# Approximate values from a learned model for known or invented materials (not calculations)

## marcasite-type CuSe₂(010) contact on tetragonal Zr₃GeO₈(101)
ML-r2SCAN+rVV10 with HSE06 band edges results
remark: this method failed a lab check
electron barrier height: 3.64 eV

## Al(111) on BiOCl(001) (matlockite structure)
ML-r2SCAN+rVV10 with HSE06 band edges results
electron barrier height: -0.12 eV

## In₂Hf₃LaP₃ [P6₃/mcm, No. 193], (0001) face
ML-PBEsol results
workfunction: 3.71 eV

## Ba₂ScTaO₆ [Fm3̄m, No. 225], scandium–tantalum anti-site defect pair, charge: 0
ML-r²SCAN results
E_f (close antisite pair): 1.16 eV

## K₂BiNbO₆ [R3, No. 146]
ML-r²SCAN results
high-frequency dielectric constant ε_∞: 4.06

## MnMo on amorphous SiO2
ML-r²SCAN results
remark: a learned potential made the glass
unrelaxed work of separation: 1.79 J/m²

## Ba5MgB2Te2S6O9 [R3], (01-12) surface, from the bulk band edges
ML-r²SCAN results
ionization potential (IP): 4.75 eV

## tetragonal TaAs(001)/δ-Ni₂Si(001) interface
ML-r2SCAN+rVV10 results
remark: this method failed a lab check
work of separation W_sep: 4.71 J/m²